Approximate values from a learned model for possibly hypothetical materials (not first-principles results)

ML-r2SCAN meta-GGA predicts that AlMnNbRu (space group F-43m, No. 216) has a plasma energy ħω_p of 2.7 eV.

ML-r2SCAN meta-GGA predicts that cubic perovskite AgO3Ta (remark: without LO-TO splitting) has an ω_max(Γ) of 594 1/cm.

ML-r2SCAN with hybrid band edges predicts that an a-Si0.8La0.2O1.16N0.5/4H-SiC gate stack (remark: a learned potential made the glass; this method failed a lab check) has a conduction band offset (CBO, barrier for electrons) of 2.1 eV.

ML-r2SCAN meta-GGA gives SrPtSO6 (space group P312) a conduction-band effective mass of 2.6 m₀.